Ba7Li2Mg3Sb8Sr [#15], Sb_i diffusion, path: the easiest / ML-r2SCAN+rVV10 on a learned potential's paths / migration barrier Em 0.66 eV
Ni(001) on TiO2-ended BaTiO3(001) (cubic perovskite structure) / ML-r2SCAN+rVV10 with HSE06 band edges / n-type Schottky barrier 0.14 eV